| Compound | Symmetry | Method | Remark | Result |
|---|---|---|---|---|
| junction between InP and In0.3125Al0.625Ga0.0625As on a (001) GaAs substrate | - | ML-HSE06 with spin–orbit coupling | this method failed a lab check | conduction-band edge of the second layer above that of the first layer 0.4 eV |
| ScZr2N2 | Cmcm | ML-DFT-r2SCAN | without LO-TO splitting | highest Γ-point phonon frequency 553 cm⁻¹ |